# Values estimated by a neural network for known or invented materials

perovskite gadolinium orthogallate (110)/orthorhombic zinc silicon nitride (100) heterojunction by ML-r²SCAN+rVV10 with HSE06 band edges (remark: 4f levels left out) -> band offset VBM(GdGaO₃) − VBM(ZnSiN₂) -1.6 eV
monoclinic bismuth oxide (111̄)/trigonal CaMg₂Bi₂(0001) heterojunction by ML-r²SCAN+rVV10 with HSE06 band edges -> band offset VBM(Bi₂O₃) − VBM(CaMg₂Bi₂) -2.9 eV
cubic tin telluride (100)/cubic Ca₃BiN(110) heterojunction by ML-r²SCAN+rVV10 with HSE06 band edges -> band offset VBM(SnTe) − VBM(Ca₃BiN) -0.5 eV
hexagonal gallium nitride (101̄0)/hexagonal tungsten disulfide (0001) heterojunction by ML-r²SCAN+rVV10 with HSE06 band edges -> band offset VBM(GaN) − VBM(WS₂) -0.9 eV
I41/a CaWO4(001) on P63mc AlN(11-20) by ML-r²SCAN+rVV10 with HSE06 band edges -> band offset VBM(CaWO₄) − VBM(AlN) -1.6 eV
F-43m GaSb(110) on Pnma CsPbBr3(010) by ML-r²SCAN+rVV10 with HSE06 band edges -> band offset VBM(GaSb) − VBM(CsPbBr₃) 1.2 eV
F-43m ZnS(100) on R-3m TlErS2(0001) by ML-r²SCAN+rVV10 with HSE06 band edges (remark: 4f levels left out) -> band offset VBM(ZnS) − VBM(TlErS₂) -1.2 eV
hexagonal cadmium sulfide (112̄0)/mullite-type Bi₂Al₄O₉(100) heterojunction by ML-r²SCAN+rVV10 with HSE06 band edges -> band offset VBM(CdS) − VBM(Bi₂Al₄O₉) 0.6 eV
rhombohedral calcium cyanamide (011̄2)/cubic argon(110) heterojunction by ML-r²SCAN+rVV10 with HSE06 band edges -> band offset VBM(CaCN₂) − VBM(Ar) 5.6 eV
orthorhombic barium bromide (001)/cubic YAG(110) heterojunction by ML-r²SCAN+rVV10 with HSE06 band edges -> band offset VBM(BaBr₂) − VBM(Y₃Al₅O₁₂) 0.4 eV
R3m KNO3(11-20) on P63/mmc BN(0001) by ML-r²SCAN+rVV10 with HSE06 band edges -> band offset VBM(KNO₃) − VBM(BN) -1.2 eV
I4/mmm Na4OI2(001) on Pnma YCuS2(100) by ML-r²SCAN+rVV10 with HSE06 band edges -> band offset VBM(Na₄OI₂) − VBM(YCuS₂) 0.4 eV